Estimates, from a fitted model

# ML-estimated highest phonon frequency [cm⁻¹]; ML-estimated thermal conductivity [W/(m K)]
R32 TmCr3(BO3)4: 1320, 6.7
EuTe2Br: 183, 5.7
Cu2PdBr6: 274, 1.5
R-3c Sr3LuRhO6: 606, 1.8
Ni2.7Rh0.3Se: 289, 6.3
RbPrTe2: 138, 1.5
Ca3In(GaO3)3: 729, 4.7
KPrPtO3: 600, 3.0
TiS2.99O0.01: 570, 3.5
FeAlS(AsS4): 487, 2.3
TbHf3N5: 721, 4.5
C2Mn2S7: 1144, 3.1
Rb3Bi2Cl9: 285, 0.37
K3TeHS4: 1156, 0.70
NbB12: 1078, 49
Ga0.59As1.41O3: 857, 2.6
Hg0.986Te0.755V0.1036Sb0.1554: 210, 0.38
Sr5SnSb4Se6O7: 647, 0.8
Co2PdS4: 393, 6.9
Ba2Fe0.094Cd0.376Ni0.5W0.94S6: 464, 0.9
TlS2AgO7: 1217, 0.79
Cs2LiMn(SrBr)6: 222, 0.65
InAs0.55Sb0.45: 214, 7.8
cesium zinc trifluoride (CsZnF3): 415, 2.0
TiTl2Si3O9: 1092, 1.7
CsBaPdC2: 1643, 1.8
CuSn2Cl: 218, 11
P2_1/c ZnAsS: 352, 3.8
C2/c Sr3Ga2P4: 349, 2.3
Zn0.77Fe0.23CO3: 1496, 2.7
ZnGaWN3: 787, 9
SrTi(GeO3)3: 937, 2.0